Estimates for ideal, clean interfaces

Formula	Method	Remark	W_sep [J m⁻²]
CaCN2 (11-20) (R-3m) on Rb2Se (110) (Fm-3m)	ML-r²SCAN+rVV10	-	0.7
Fm-3m ZrO2(110) on P-1 HfZrO4(001) [baddeleyite (001)]	ML-r²SCAN+rVV10	-	2
YGe (010) (Cmcm) on Co2FeAl (110) (Fm-3m)	ML-r²SCAN+rVV10	-	2.9
Ag (001)/RuSi (110) (caesium chloride type) stack	ML-r²SCAN+rVV10	this method has passed no lab check, and failed one on pairs that react	2.3
ZrH2 (101) (I4/mmm) on InSb (100) (F-43m)	ML-r²SCAN+rVV10	this method failed a lab check: work of separation	1.2
Tl (0001) (P6_3/mmc) on SiS2 (010) (Ibam)	ML-r²SCAN+rVV10	this method failed a lab check: work of separation	0.3
Ni2Ge (101) (Pnma) on Cr (111) (Im-3m)	ML-r²SCAN+rVV10	-	4.3
Ta2Ni (110) (I4/mcm) on Fe2B (211) (I4/mcm)	ML-r²SCAN+rVV10	-	4.9
DyH2 (111) (Fm-3m) on Ir4Si5 (10-1) (P2_1/m)	ML-r²SCAN+rVV10	-	2.5
AgGaSe2 (110) (I-42d) on Bi2SiO5 (110) (Cmc2_1)	ML-r²SCAN+rVV10	-	0.9
Ni2Si (001) (Pnma) on HoRh (100) (Pm-3m)	ML-r²SCAN+rVV10	-	4.5
P4/mmm MnPt(110) on Fm-3m K2S(110)	ML-r²SCAN+rVV10	this method failed a lab check: work of separation	1
MoC (11-20) (P-6m2) on BaAg2 (011) (Imma)	ML-r²SCAN+rVV10	-	1.7
YB6 (110) (Pm-3m) on PbTiO3 (100) (P4mm)	ML-r²SCAN+rVV10	this method failed a lab check: work of separation	2.1
Co (110) (Fm-3m) on TiN (100) (Fm-3m)	ML-r²SCAN+rVV10	-	2.7
NdTe (100) (Fm-3m) on Cu2HgSiTe4 (001) (I-42m)	ML-r²SCAN+rVV10	this method failed a lab check: work of separation	0.9
CaAg (001) (Cmcm) on ThNi2 (0001) (P6/mmm)	ML-r²SCAN+rVV10	-	2.5
YB6 (110) (Pm-3m) on Bi2Ru2O7 (110) (Fd-3m)	ML-r²SCAN+rVV10	-	2.7
Ac (111) (Fm-3m) on Co2MnSn (110) (Fm-3m)	ML-r²SCAN+rVV10	-	2.5
Al (100) (Fm-3m) on PtGeSe (100) (Pca2_1)	ML-r²SCAN+rVV10	this method failed a lab check: work of separation	1.7
R-3m Y2C(10-14) on P-3m1 SrZn2P2(0001)	ML-r²SCAN+rVV10	this method failed a lab check: work of separation	2
InSb (110) (F-43m) on K2PtCl6 (100) (Fm-3m)	ML-r²SCAN+rVV10	-	0.2
PdGe (011) (Pnma) on MgSiAs2 (100) (I-42d)	ML-r²SCAN+rVV10	this method failed a lab check: work of separation	1.5
Al3Sc(111) on K-ended KMgF3(001) (cubic perovskite structure)	ML-r²SCAN+rVV10	this method failed a lab check: a work of adhesion's change between two substrates	0.3
Cu (100) (Fm-3m) on Bi4Ge3O12 (110) (I-43d)	ML-r²SCAN+rVV10	this method failed a lab check: work of separation	1.4
Sr (001)/B-terminated TaB2 (0001) (aluminium diboride type) stack	ML-r²SCAN+rVV10	this method has passed no lab check, and failed one on pairs that react	2.4
Pm-3m LaPb3(100) on Pm-3m HoRh(110)	ML-r²SCAN+rVV10	-	1.9
TiGa3 (112) (I4/mmm) on LaPb3 (110) (Pm-3m)	ML-r²SCAN+rVV10	-	1.5
P4/mmm PdHg(110) on I41md NbAs(103)	ML-r²SCAN+rVV10	-	1.7
Fd-3m YPt2(100) on Pnma SrH2(100)	ML-r²SCAN+rVV10	this method failed a lab check: work of separation	1.8
TaNi3 (010) (Pmmn) on LaAsTe (101) (Pnma)	ML-r²SCAN+rVV10	this method failed a lab check: work of separation	2.3
Pbcn Mo2C(101) on I4/mmm Th2N2Te(101)	ML-r²SCAN+rVV10	this method failed a lab check: work of separation	2.2